Formula  Symmetry  System  Functional  Remark  Transition level below conduction band (+1/0) [eV]
tetragonal C$_{4}$H$_{12}$BrN  P4/nmm, #129  H monovacancy  ML-HSE06  further charges may be stable  4.62
orthorhombic Li$_{4}$GeO$_{4}$  Cmcm, #63  Mn dopant on a Li site  ML-HSE06  further charges may be stable  1.29
cubic RbCaCl$_{3}$  -  Ca-on-Rb antisite defect  ML-r2SCAN with HSE06 band edges  further charges may be stable  1.10
orthorhombic K$_{2}$LiGaAs$_{2}$  Cmce, #64  Sn dopant on a K site  ML-r2SCAN+rVV10 with HSE06 band edges  further charges may be stable  0.40
tetragonal ordered Mg$_{0.25}$Cd$_{0.25}$Zn$_{0.5}$Se  I$\bar{4}$2m, #121  Tc dopant on a Mg site  ML-HSE06  further charges may be stable  1.18
orthorhombic Cu$_{2}$HgSiTe$_{4}$  Pmn2$_{1}$, #31  Lu dopant on a Cu site  ML-HSE06  further charges may be stable  0.09
kesterite Cu$_{2}$BeSnSe$_{4}$  -  Ni dopant on a Be site  ML-DD-RSH-CAM  further charges may be stable  1.15
BaNiO2  Cmcm  substitutional F on the O site  ML-HSE06  further charges may be stable  1.49
Sn3As4  Fd-3m  As vacancy  ML-HSE06  further charges may be stable  0.14
monoclinic LaGd$_{3}$S$_{6}$  P2$_{1}$/m, #11  interstitial Li atom  ML-HSE06  further charges may be stable  0.02
AgMgAlTe3  P-1  Mg on Ag's site  ML-HSE06  further charges may be stable  0.06
Sr9Cu2Zn4O14  C2/m  Mn on Zn's site  ML-r2SCAN with HSE06 band edges  further charges may be stable  1.80
orthorhombic MgCrO$_{4}$  Cmcm, #63  O self-interstitial  ML-HSE06  further charges may be stable  2.41
tetragonal MoH$_{2}$WO$_{7}$  P$\bar{4}$, #81  S dopant on an O site  ML-HSE06  further charges may be stable  2.37
cubic Er$_{2}$W$_{2}$O$_{9}$  P4$_{3}$32, #212  Nb dopant on a W site  ML-r2SCAN with HSE06 band edges  further charges may be stable; 4f levels left out  4.12
CaGaO3  Pnma  Sn on Ga's site  ML-HSE06  further charges may be stable  0.05
monoclinic CaS$_{3}$O$_{10}$  P2$_{1}$/c, #14  N dopant on an O site  ML-DD-RSH-CAM  further charges may be stable  7.57
Cd2Ge2Sb3P  C2  interstitial H  ML-r2SCAN+rVV10 with HSE06 band edges  further charges may be stable  0.02
orthorhombic ZnInGaO$_{4}$  Cmcm, #63  Mn dopant on a Zn site  ML-r2SCAN with HSE06 band edges  further charges may be stable  1.62
rhombohedral Ag$_{3}$BO$_{3}$  R$\bar{3}$c, #167  Cd dopant on an Ag site  ML-HSE06  further charges may be stable  0.15
hexagonal CaCuP  P6$_{3}$/mmc, #194  O dopant on a P site  ML-r2SCAN with HSE06 band edges  further charges may be stable  0.37
cubic BiRhS  P2$_{1}$3, #198  Cl dopant on a S site  ML-DD-RSH-CAM  further charges may be stable  0.00
Cu2ZnSiTe2O2  C2  N on Cu's site  ML-HSE06  further charges may be stable  1.22
trigonal InGa$_{5}$N$_{6}$  P3m1, #156  N-on-In antisite defect  ML-HSE06  further charges may be stable  0.70